Machine-learning estimates, not calculations

ML-r²SCAN+rVV10 gives a P42/mnm CoF2(100)/I41/amd HfSiO4(101) junction a work of separation of 1.58 J m-2. ML-r²SCAN+rVV10 gives a Fm-3m MgO(100)/Pcca BiGaO3(001) junction a work of separation of 0.55 J m-2. ML-r²SCAN+rVV10 predicts that a Pbam Ti9Se2(100)/Pbca HfO2(001) junction (remark: this method failed a lab check: work of separation) has a work of separation of 2.7 J m-2. ML-r²SCAN+rVV10 predicts that Pm-3m TmTl(100) on P63/mcm Nb5N6(10-10) has a work of separation of 4.25 J m-2. ML-r²SCAN+rVV10 predicts that a Cmcm ZrSi2(001)/Pm-3m BaSnO3(100) junction (remark: this method failed a lab check: work of separation) has a work of separation of 1.89 J m-2. ML-r²SCAN+rVV10 gives a P63/mmc Ho(10-10)/P-3m1 SrMg2N2(10-11) junction (remark: this method failed a lab check: work of separation) a work of separation of 1.56 J m-2. ML-r²SCAN+rVV10 gives an I4/mmm VNi3(001)/Pm-3m NdHg(100) junction a work of separation of 3.44 J m-2. ML-r²SCAN+rVV10 predicts that P-6m2 ZrTe(11-20) on F-43m CdTe(100) (remark: this method failed a lab check: work of separation) has a work of separation of 1.07 J m-2. ML-r²SCAN+rVV10 gives a P42/mnm IrO2(101)/R-3m As(0001) junction a work of separation of 1.19 J m-2. ML-r²SCAN+rVV10 gives a P6222 TaGe2(0001)/Pnma SnS(100) junction (remark: this method failed a lab check: work of separation) a work of separation of 1.07 J m-2. ML-r²SCAN+rVV10 predicts that a Fm-3m ScSb(100)/Pa-3 RuS2(100) junction (remark: this method failed a lab check: work of separation) has a work of separation of 1.55 J m-2. ML-r²SCAN+rVV10 gives a Pnma Cr3C2(001)/I41md NbAs(001) junction a work of separation of 4.61 J m-2. ML-r²SCAN+rVV10 gives a P21/c Co2Al9(001)/P-3m1 Ti2O(0001) junction a work of separation of 4.18 J m-2. ML-r²SCAN+rVV10 predicts that an I4/mmm NbGa3(101)/P6/mmm BaAg5(11-21) junction has a work of separation of 1.96 J m-2. ML-r²SCAN+rVV10 gives a P-3m1 Ag2F(01-11)/P63/mmc Re(0001) junction a work of separation of 2.35 J m-2. ML-r²SCAN+rVV10 predicts that a P63/mmc Hf(10-11)/F-43m BP(111)B junction (remark: this method failed a lab check: work of separation) has a work of separation of 4.1 J m-2. ML-r²SCAN+rVV10 predicts that a Pm-3m TaIr3(100)/R-3m NaInSe2(10-14) junction (remark: this method failed a lab check: work of separation) has a work of separation of 1.96 J m-2. ML-r²SCAN+rVV10 gives a P63/mmc Tl(10-11)/Cmc21 HfGeTe4(010) junction (remark: this method failed a lab check: work of separation) a work of separation of 0.54 J m-2. ML-r²SCAN+rVV10 predicts that an Ibam Na3AgO2(001)/P4/nmm WO3(001) junction has a work of separation of 0.69 J m-2. ML-r²SCAN+rVV10 predicts that Fm-3m HoTe(100) on Fm-3m Mg2Si(110) (remark: this method failed a lab check: work of separation) has a work of separation of 1.18 J m-2. ML-r²SCAN+rVV10 predicts that a Fm-3m ScSe(100)/I4/mmm MoSi2(110) junction has a work of separation of 1.95 J m-2. ML-r²SCAN+rVV10 gives the interface between Tl(0001) and rock salt-type TiC(110) (remark: this method has passed no lab check, and failed one on pairs that react) a work of separation of 1.78 J m-2. ML-r²SCAN+rVV10 predicts that a Fm-3m Rh2P(111)/P63/mmc Co(10-11) junction has a work of separation of 2.93 J m-2. ML-r²SCAN+rVV10 gives a Pnma Ca2SiO4(010)/Pnna BiNbO4(010) junction a work of separation of 1.39 J m-2. ML-r²SCAN+rVV10 gives a P6/mmm SrPd5(10-10)/P-6m2 WN(0001) junction a work of separation of 4.41 J m-2. ML-r²SCAN+rVV10 predicts that Pm-3m TiRu(111) on Im-3m W(110) has a work of separation of 4.95 J m-2. ML-r²SCAN+rVV10 predicts that Im-3m Li(110) on I4/mmm Tb2O2Te(103) (remark: this method failed a lab check: work of separation) has a work of separation of 1.29 J m-2. ML-r²SCAN+rVV10 gives a P-4m2 AlInP2(001) [zincblende (100)]/P-3m1 CaMg2Sb2(0001) junction a work of separation of 1.09 J m-2. ML-r²SCAN+rVV10 gives a Pm-3m BaZrO3(100)/Pbam PbZrO3(001) junction a work of separation of 2.63 J m-2. ML-r²SCAN+rVV10 gives R-3m Bi2Te3(0001) on Fm-3m GeTe(111) a work of separation of 0.42 J m-2. ML-r²SCAN+rVV10 predicts that a P63/mmc Ta2AlC(0001)/Fm-3m NiSi2(110) junction has a work of separation of 4.34 J m-2. ML-r²SCAN+rVV10 predicts that a P-6m2 TaN(10-10)/P4/nmm CuMnAs(001) junction has a work of separation of 2.21 J m-2.